Estimates, from a fitted model

ML-estimated incompressibility [gigapascals]:
CoGd2S4 (Fd-3m) is 80
beryllium tetrafluoroborate (Be(BF4)2) is 10.8
SrScSi4N7 is 192
CaGe0.05Sb1.95 is 37.0
boron monoxide (BO) is 43.1
Ba7Sr2Cu5O20 (R-3m) is 89
BaNa0.5Li0.5O3 is 65
AgPrSiO4 is 113
ZrIr4Zn12 is 144
Na3Li12Zn4As3S19 is 37.4
Ti2AlO is 155
SrCr2Si2O8 is 102
PrSn2 is 57
Fe(BrO3)3 is 33.0
Sr3Nb2NiO9 (P-3m1) is 150
Fe2Ge4Ba3O14 is 84
Ca2ZrS0.8Te3.2 (Cmmm) is 39.8
Ir0.3Cr0.7O2 is 254
Ca2P3 is 57
MgNiSe2 is 62
ZrAsS is 114
Mg0.91Te0.09Se is 52
Cs1.9K0.1SeBr6 is 14.1
CsLa4NdTe8 is 36.0